Crystal  Space group  System  Functional  Result
BrMoSSe3  P-1  -  ML-r²SCAN+rVV10  E_CB2 − E_CB1 0.36 eV
weberite-type NbNd3O7  Pnma  300 K  ML-r2SCAN meta-GGA  lattice contribution to the thermal diffusivity 0.97 mm²/s